Approximate values: calculated results with some random noise added.

The approximate hybrid DFT (HSE06) prediction for the pairing energy (Nb_Hf^{+1} + S_O^{+2} → (Nb_Hf–S_O)^{+3}, isolated defects minus complex) of Nb_Hf-S_O in monoclinic hafnium dioxide (remark: a level of Nb_Hf–S_O may be missing) is about -0.6 eV.
Approximate hybrid DFT (HSE06) pairing energy (Ga_Mg^{-1} + V_Mg^{-2} → (Ga_Mg–V_Mg)^{-3}, isolated defects minus complex) for Ga_Mg-V_Mg in magnesia (MgO): about -0.91 eV.
The entry for C_O-H_i in corundum (aluminium oxide) records the approximate DFT (r2SCAN) pairing energy (C_O^{+2} + H_i^{+1} → (C_O–H_i)^{+3}, isolated defects minus complex) as about 0.3 eV.
Checked the approximate DFT (r2SCAN) pairing energy (La_Zr^{0} + Si_Hf^{+1} → (La_Zr–Si_Hf)^{+1}, isolated defects minus complex) for La_Zr-Si_Hf in hafnium zirconate (HfZrO4) (Pc, an ordered alloy) (remark: the host may rearrange around La_Zr–Si_Hf(+1)) and got about 0.8 eV.
In approximate DFT (r2SCAN), the pairing energy (V_Ga^{-3} + H_i^{+1} → (V_Ga–H_i)^{-2}, isolated defects minus complex) associated with a vacancy of Ga next to interstitial H in zinc-blende GaAs (F-43m) (remark: v_Ga–H_i can rearrange into a lower defect; v_Ga can rearrange into a lower defect) is about 2.00 eV.
Based on approximate DFT (r2SCAN), the pairing energy (Li_Ga^{0} + Li_i^{+1} → (Li_Ga–Li_i)^{+1}, isolated defects minus complex) for Li_Ga-Li_i in beta-gallia is estimated at about 0.83 eV.
